Estimates from a network trained on simulations for known or invented materials.

[ML-DFT (r2SCAN)] InNi2SbPd10 (#162): lowest plasmon energy = 15 eV
[ML-r²SCAN with HSE06 band edges] Ag6Ga2AlTi3Cs12 (#4), vacant cesium site, at the defect's most favorable μ limit (remark: further charges may be stable): formation energy E_f of the defect with charge +2 for a Fermi level at the top of the valence band = 1.1 eV
[ML-r²SCAN+rVV10] MgLi2GeTe4 (#162): m_e* along c = 0.3 mₑ
[ML-DFT (r2SCAN)] ordered Ni5Sb0.5P2.5 (#97): ε″ (interband, 2 eV) = 16
[ML-DFT (r2SCAN)] Sn4PdIr3Ca2 (#115): rms electron group velocity at E_F = 4.3 ×10⁵ m/s
[ML-DFT (r2SCAN)] La5C2Al (#140): rms electron group velocity at E_F = 2.6 ×10⁵ m/s
[ML-DFT (r2SCAN)] Ca4Tb2CuSn4Ge3Pt (P2/m): lowest free-carrier plasma energy = 1.7 eV
[ML-r²SCAN shifted to the HSE06 gap] V2AgLiF8 (#65): refractive index at 589 nm = 1.6
[ML-DFT (r2SCAN)] Hf2Pt2InSb (I-42d): vibrational free energy F_vib at T = 298 K = -36 meV per atom
[ML-r²SCAN+U shifted to the HSE06 gap] NiBaSrF6 (#163): direct optical absorption onset E_onset at 10 μm⁻¹ = 8.3 eV
[ML-r²SCAN+U] FeEr2O4 (I41/amd): Debye temperature from the mean lattice vibrational frequency = 579 K
[ML-r²SCAN+U] Mo2Pr5O12 (#31): arithmetic mean of the phonon frequencies = 315 cm^-1
[ML-DFT (r2SCAN)] Ir4Fe8BeSc3 (#2): spectral reflectance R(λ) at 650 nm = 58 %
[ML-r²SCAN+U] BaSn2FeSi2Te9 (C2), at 300 K: Λ_median of heat-carrying phonons = 8 nm
[ML-DFT (r2SCAN)] Ba2YCuGe3PdAu2 (P4/nmm): ε″ (interband, 3 eV) = 10
[ML-DFT (r2SCAN)] Sn2ZnPtBa (#129): C13 = 56 GPa